Approximate values from a learned model (not first-principles results).

[ML-GGA-PBEsol] La2BC (#63): K0 = 60 GPa
[ML-r2SCAN+rVV10] CdAl4As4O (R3m), (11-20) surface: valence band maximum below the vacuum level = 5.52 eV
[ML-r²SCAN] Ga3Ca4V (#123): enthalpy of formation = -0.29 eV per atom
[ML-r²SCAN] Ba3Cu6Ag2GeAs6 (I4mm), (100) surface: E_vac − EF = 3.79 eV